Rough figures, taken from calculations and perturbed at random

crystal	symmetry	case	method	remark	result
monoclinic HfO2	P21/c	nearest-neighbour configuration of the Si_Hf substitutional defect and an extra F atom between lattice sites	approximate HSE06	some electrons of Si_Hf–F_i(-3) may be the host's own; Si_Hf–F_i can rearrange into a lower defect; some electrons of Si_Hf(-2) may be the host's own; F_i can rearrange into a lower defect	fixed-charge binding energy for Si_Hf(-2) + F_i(-1) → Si_Hf–F_i(-3) -0.06 eV
4H-SiC	-	substitutional P on the Si sublattice paired with a N_i interstitial	approximate HSE06	N_i can rearrange into a lower defect	pair binding energy at total charge 0 0.75 eV
quartz-type GeO2	-	-1 state of vacancy-assisted N on O sites (with V_O)	approximate r2SCAN	At the highest saddle the closed shell isn't the lowest electronic state	kinetic barrier to long-range diffusion (in all three dimensions) 3.1 eV
rock-salt MgO	-	Li on the Mg site next to a V_Mg vacancy	approximate HSE06	-	-1/-2 level relative to the VBM 1.23 eV
wurtzite ZnO	-	Fe interstitial carrying total charge +3, unpaired electrons: 5	approximate HSE06	In r2SCAN a form with the displaced host atom further from the guest, or the host further rearranged, lies up to 0.3 eV below the lowest compact form	migration energy (within the (0 0 1) plane) 0.87 eV
α-GaN	-	nearest-neighbor pair of scandium on the gallium site and phosphorus at a nitrogen site	approximate HSE06	-	association energy for P_N(0) + Sc_Ga(0) → P_N–Sc_Ga(0) -0.36 eV
β-Si3N4	-	O_N substitution next to a vacancy on the silicon site	approximate HSE06	O_N–v_Si can rearrange into a lower defect; the host may rearrange around O_N(-3); some electrons of O_N(-3) may be the host's own; v_Si(-4) may not be converged; v_Si can rearrange into a lower defect	binding energy (positive if they attract) (Fermi level at the conduction band's bottom) -0.21 eV
hexagonal BN	-	Be on B's site next to N on B's site	approximate HSE06	-	binding energy, neutral complex from neutral partners 2.82 eV
monoclinic ZrO2	P21/c	F_i defect in the first coordination shell of a single Sc atom replacing Zr	approximate HSE06	Sc_Zr–F_i can rearrange into a lower defect; F_i can rearrange into a lower defect	binding energy for E_F pinned at the conduction band's bottom 0.01 eV
α-Al2O3	-	C_O-F_O complex	approximate HSE06	-	binding energy when E_F lies at mid-gap 0.96 eV
α-quartz SiO2	-	first-neighbour pair formed by substitutional Sn on the Si site and substitutional Ga on the Si site	approximate HSE06	-	energy gain upon Ga_Si(-1) + Sn_Si(0) → Ga_Si–Sn_Si(-1) -0.13 eV
zinc-blende GaAs	-	Cu in place of one Ga atom paired with a Ga atom occupying an As site	approximate HSE06	Cu_Ga–Ga_As can rearrange into a lower defect	thermodynamic -1/-2 level above the valence band 0.8 eV